Within ML-r2SCAN meta-GGA, ScGeBO5 (C2/c) (at 300 K) is found to have an isotopically pure lattice thermal conductivity of 10.9 W/(m K). Pr₇ScNb₈O₃₂ (C2) (calculated at 300 K) was studied in ML-r2SCAN meta-GGA, where its isotopically pure lattice thermal conductivity equals 2.34 W/(m K).